Predictions of a model fitted to DFT.

With ML-r²SCAN+rVV10, we obtain for Ag2CdSiSeS3 [P21/m] a predicted band gap of 1.35 eV.

Calculations on AgBa$_2$Ge$_3$(100) surface [Fmmm, #69] with ML-r²SCAN yield a work function of 2.62 eV.

With ML-r²SCAN, we obtain for the (001) surface of InZr2Pt [P4mm] an adsorption energy of H by r2SCAN of -0.24 eV.

Calculations on melt-quenched amorphous Si$_{28}$Ca$_{6.6}$Y$_{6.6}$O$_{31.1}$N$_{27.6}$ with ML-r²SCAN (remark: a learned potential made the glass) yield a static dielectric constant of 10.3.

Calculations on amorphous Hf82La10Ta8 oxide with ML-r²SCAN (remark: a learned potential made the glass) yield a static dielectric constant of 19.9.

With ML-r²SCAN, we obtain for the Au$_3$Ga–ZrO$_2$ interface (remark: a learned potential made the glass) a unrelaxed work of separation of 0.97 J/m².

Calculations on Sr3ScAlSn2 [Imm2] with ML-r²SCAN yield a shear modulus of 25.1 GPa.

Calculations on AgCu$_3$O$_2$ [R$\bar{3}$m, #166] with ML-r²SCAN yield a mean electron effective mass of 1.09 m_e.

With ML-r²SCAN with HSE06 band edges, we obtain for Ni on Bi's site in Bi2(SO3)3 [P21/c] (in the growth that favours it most) (remark: further charges may be stable) a formation energy with Fermi level in mid gap of 0.78 eV.

With an ML model of the study of a defect (r²SCAN, against HSE06's band edges), we obtain for interstitial H in CaF2 [Pnma] (remark: further charges may be stable) a defect's formation energy in mid-gap, under the growth that favours it of 2.09 eV.

With ML-HSE, we obtain for a $\mathrm{V_{Cu}}$ center in Cu$_4$Lu$_2$S$_6$SiTe [P$\bar{1}$, #2] (remark: further charges may be stable) a transition level above valence band (0/-1) of 0.09 eV.

With ML-r²SCAN, we obtain for the (100) surface of scandium vanadate (ScVO$_4$) [P4/nbm, #125] an ionization energy of 8.03 eV.